# Predictions of a model fitted to DFT for known or invented materials

ML-r2SCAN + spin-orbit coupling predicts that orthorhombic Ca₃WN₄ (calcium tungsten nitride) [No. 62] has a spin-orbit-induced spin splitting in the conduction band of 0.0 meV.